Surrogate-model predictions

Calculations on P migration by the interstitial mechanism in SiC in P63mc (4H, charge 0) with surrogate HSE06 yield a long-range migration barrier of 1.47 eV.